Values estimated by a neural network (not calculations):

Crystal & Space group & Theory & Bulk elastic modulus [GPa] \\
\hline
K2O22U7 & Pbam, no. 55 & ML-r2SCAN+U & 70 \\
Cu4GdHg & F-43m, no. 216 & ML-LDA & 135 \\
CaSc4Pt5 & P4/mmm & ML-r²SCAN & 125 \\
O6Sb2Y & P-31m, no. 162 & ML-r2SCAN+rVV10 & 144 \\
CaLaPt2Zn2 & P-3m1, no. 164 & ML-r²SCAN & 80 \\
CaNbO6V & P3, no. 143 & ML-r²SCAN & 111 \\
CuLa2W & P4/mmm, no. 123 & ML-r²SCAN & 63 \\
AsCHfTi & P6_3mc, no. 186 & ML-r²SCAN & 176 \\